Predictions of a model fitted to DFT (not simulated directly)

With ML-r2SCAN meta-GGA, we obtain for TaMn2Tc4 (No. 71) an elastic constant C12 of 163 GPa.
Calculations on Rh2TiCo3 (No. 65) with ML-r2SCAN meta-GGA yield an elastic constant C12 of 151 GPa.
With ML-r2SCAN meta-GGA, we obtain for Li2Si3O7 (lithium trisilicate) (No. 14) an elastic constant C12 of 35 GPa.
With ML-r2SCAN meta-GGA, we obtain for Sc2Mn3Co (No. 63) an elastic constant C12 of 36 GPa.
With ML-r2SCAN meta-GGA, we obtain for BaSiTeSe6 (P312) an elastic constant C12 of 36 GPa.
Calculations on AlBr3 (aluminum tribromide) (No. 12) with ML-r2SCAN+rVV10 yield an elastic constant C12 of 15 GPa.
With ML-r2SCAN+U, we obtain for Ca2CrVO6 (P-1) an elastic constant C12 of 127 GPa.
With ML-r2SCAN+U+rVV10, we obtain for Zr(OH)Cl (Pnma) an elastic constant C12 of 40 GPa.